Surrogate-model predictions

formula & method & remark & result \\
\hline
film of hexagonal BaAg$_{5}$ (10$\bar{1}$0) on tetragonal NbAs (101) & ML-predicted r2SCAN+rVV10 & - & work of separation per unit area 2 J/m2 \\
Ca(111) on MoO2(010) (tugarinovite structure) & ML-predicted r2SCAN+rVV10 & this method has passed no lab check, and failed one on pairs that react & interface separation energy 3.16 J/m2 \\